Machine-learning estimates, not calculations

{"formula": "Ba (110)/rutile-type GeO2 (110)", "xc": "ML-predicted r2SCAN+rVV10", "remark": "this method failed a lab check: a work of adhesion's change between two substrates", "interfacial cleavage energy [J m-2]": 2.08}
{"formula": "P63mc ZnO(11-20) on I-4 ZnAl2Se4(100)", "xc": "ML-predicted r2SCAN+rVV10", "work of separation (WoS) [J m-2]": 0.45}
{"formula": "Sc5Ge3 (0001) covered by Sc5Si3 (0001)", "xc": "ML-predicted r2SCAN+rVV10", "work of separation (WoS) [J m-2]": 3.22}
{"formula": "Sr2NBr (10-14) covered by Ag (100)", "xc": "ML-predicted r2SCAN+rVV10", "remark": "this method failed a lab check: work of separation", "work of separation (WoS) [J m-2]": 0.85}